# Predictions of a model fitted to DFT for possibly hypothetical materials (not calculations)

When Ba4PtSe3 (space group #139) (calculated at 300 K) is calculated with ML-r2SCAN+rVV10, the phonon frequency at which cumulative κ_lat reaches 90% of the total is 86 cm-1. When Ba3Te2S (space group P-3m1) (at 300 K) is calculated with ML-r2SCAN+rVV10, the phonon frequency at which cumulative κ_lat reaches 90% of the total is 84 cm-1. We ran ML-r2SCAN on infinite-layer BaCuO2 (calculated at 300 K) and found that its phonon frequency at which cumulative κ_lat reaches 90% of the total is 237 cm-1. When Pr4Te3P4O (space group #149) (calculated at 300 K) is calculated with ML-r2SCAN, the phonon frequency at which cumulative κ_lat reaches 90% of the total is 108 cm-1.